Formula  Symmetry  Case  Functional  Ionization energy [eV]
Tl2HgTe2  Pbam  (021) surface, from the bulk band edges  ML-r²SCAN+rVV10  4.51
MgCdS2  I-43m  (2 1 1) slab, from the bulk band edges  ML-HSE06 hybrid DFT  7.02
PtAsP  P2_13  (1 0 0) slab, from the bulk band edges  ML-r2SCAN meta-GGA  5.57
K2AuSb  Cmcm  (1 1 0) slab, from the bulk band edges  ML-HSE06 hybrid DFT  2.78